According to ML-r²SCAN+rVV10, the PdAu₆Cd (100) surface (I4/mmm) has an E_vac − EF of 4.97 eV.
According to ML-r²SCAN, BiAc3S6 (P4/nbm) has a bulk modulus K of 61 GPa.
At the ML-r²SCAN level, Sr₂Ir₃Sn (R3̄m) shows an ωp of 3.74 eV.
According to ML-PBEsol + SOC, Hf₂Ag (I4/mmm) has a bulk resistivity at room temperature of 22.0 uOhm cm.
At the ML model of a dielectric-dependent hybrid + SOC level, β-Al0.75In0.5Ga0.75O3/β-Al1.5Ga0.5O3 on β-Ga2O3(−201) (remark: this method failed a lab check) shows a conduction band discontinuity ΔEc (positive if higher in β-Al₁.₅Ga₀.₅O₃) of 1.01 eV.
At the ML-r²SCAN+rVV10, averaged at 300 K level, Mg₆Sc₂Se₉S₂ (Pnn2) shows an average hole effective mass of 1.05 mₑ.
According to ML-r²SCAN+rVV10 on a learned potential's paths, diffusion of interstitial Ba in orthorhombic antiperovskite Ba₃GeO (ion charge: 2, path: the easiest) has a migration barrier of 0.05 eV.
At the ML-HSE06 level, amorphous Ge30As10S60 (remark: a learned potential made the glass) shows an estimated E_gap (excl. tail states) of 2.72 eV.